Values estimated by a neural network for real and hypothetical materials (not calculations):

We ran ML-r²SCAN with HSE06's shift on amorphous Si59B27Mg14 oxynitride with 17% N (remark: a learned potential made the glass; this method failed a lab check) and found that its estimated E_Tauc is 5.94 eV. We ran ML-DFT (r2SCAN) on Rb₂GeSi₆O₁₅ (Cc, #9) and found that its average electron effective mass is 0.52 m₀.